ML-r2SCAN meta-GGA gives amorphous titanium silicon lanthanum scandium oxynitride (Si/(Ti+Si+La+Sc) = 0.25, La/(Ti+Si+La+Sc) = 0.15, Sc/(Ti+Si+La+Sc) = 0.03, N/(N+O) = 0.4) (remark: a learned potential made the glass) a formation energy per atom of -2.31 eV per atom.
ML-r2SCAN+rVV10 gives the Sb–Te antisite pair in trigonal Sb1 Si1 Te3 (P-31m) (charge: 0) an E_f (close antisite pair) of 1.01 eV.
ML-r2SCAN meta-GGA predicts that amorphous Ti43Nb39Fe18 oxide (remark: a learned potential made the glass) has an ε_s of 25.5.
ML-r2SCAN meta-GGA gives tetragonal Mo1 Sb4 Ta4 (I4/m) an ω_p of 2.53 eV.
ML-HSE06 hybrid DFT gives monoclinic F21 Pd1 Ta3 Tl1 (P2/m) an estimated E_gap of 3.06 eV.
ML-r2SCAN meta-GGA gives Tb and Cu on each other's sites in Tb3CuSiS7 (P63) (charge: 0) an E_f (close antisite pair) of 3.48 eV.
ML-r2SCAN meta-GGA gives FeCo2Al on InGaAs2(001) an interfacial energy per unit area (γ_int) of 1.90 J/m².
ML-r2SCAN meta-GGA predicts that orthorhombic O4 P1 Tl1 (Cmmm) has an estimated E_gap of 0.70 eV.
ML-r2SCAN+D3 gives amorphous Sb0.18Se0.82 (remark: a learned potential made the glass) a formation energy per atom of 0.00 eV per atom.
ML-r2SCAN+rVV10 gives orthorhombic Ce2 Cs3 K9 La4 S21 (Cmc21) an estimated E_gap of 0.84 eV.
ML-r2SCAN meta-GGA predicts that Br solute in Pt at 750 K has a Gibbs energy of GB segregation of -0.95 eV.
ML-r2SCAN+rVV10 predicts that Fm-3m GeTe(110) on P63/m Ba4Ta2O9(10-10) (remark: this method failed a lab check) has a work of separation of 0.58 J/m².
ML-r2SCAN meta-GGA gives Ca2NCl (R-3m) a static ε_r of 12.4.
ML-r2SCAN+rVV10 predicts that two-layer Sr3Fe2O5Br2 (remark: this method failed a lab check) has a work of separation of 0.317 J/m².
ML-r2SCAN meta-GGA predicts that a dilute S impurity in Au has an enthalpy of solution from the pure element of 1.44 eV.
ML-r2SCAN+rVV10 gives single-layer MoSi2N4 supported on Zn (0001) a work of adhesion W_adh for rigid separation of 0.37 J/m².